Surrogate-model predictions

Task: estimate the surrogate HSE06 result for one Ca atom in place of a host Hf atom next to one F atom in place of a host O atom in HfO2 (Pca21).
Answer: stabilization energy of the pair in Ca_Hf(-2) + F_O(+1) → Ca_Hf–F_O(-1) 0.85 eV